Estimated by a model fitted to DFT

Within estimated HSE06, platinum replacing a silicon atom paired with a Si_i interstitial in silicon (remark: shallow levels aren't counted) is found to have a thermodynamic +1/0 level above the valence band of 0.42 eV.